Rough figures, taken from calculations and perturbed at random

approximate HSE06 predicts that oxygen-site fluorine complexed with oxygen-site fluorine (F_O–F_O) in monoclinic O2Zr has a (+/0) level relative to the valence band maximum of 4.59 eV. approximate HSE06 gives oxygen-site chlorine complexed with a vacancy on the oxygen sublattice (Cl_O–V_O) in sapphire (Al2O3) (remark: the host may rearrange around Cl_O–v_O(-1)) a (0/-) level relative to the valence band maximum of 7.22 eV. approximate HSE06 gives hafnium-site magnesium complexed with hafnium-site zirconium (Mg_Hf–Zr_Hf) in m-HfO2 a (0/2-) level relative to the valence band maximum of 0.95 eV. approximate HSE06 gives gallium-site copper complexed with a lithium interstitial (Cu_Ga–Li_i) in zinc-blende AsGa [F-43m] a (0/-) level relative to the valence band maximum of 0.27 eV.